Surrogate-model predictions

When pyrochlore Bi2Ir2O7(110) grown on fcc Cu(100) is calculated with ML-estimated r2SCAN+rVV10, the work of separation is 1.9 J/m².